| formula | space group | functional | specific surface energy [J m⁻²] |
|---|---|---|---|
| CrMoN2(01-17) slab | P3m1 | ML-r²SCAN | 2.34 |